Estimates, from a fitted model

In Li3Se4 (lithium selenide), ML-estimated κ_L is 1.52 W m⁻¹ K⁻¹.
In K2Ge3O3, ML-estimated κ_L is 1.20 W m⁻¹ K⁻¹.
In RbLiSe, ML-estimated κ_L is 1.78 W m⁻¹ K⁻¹.